# Estimates from a network trained on simulations (not calculations)

a-Ta2O5/gallium arsenide insulator-semiconductor interface by ML-r²SCAN with hybrid band edges (remark: a learned potential made the glass; this method failed a lab check) => conduction band offset (barrier for electrons) 1.1 eV
CsNa3Cd4Sb4 [P-43m, no. 215] by ML-r2SCAN => ΔEf -0.4 eV/atom
ZrReBN3 [P4/m, no. 83], Zr and B on each other's sites, charge: 0 by ML-r2SCAN => E_f (close antisite pair) 4.1 eV
Sr6Al3O14 [Cc, no. 9] by ML-r2SCAN => compression modulus 81 GPa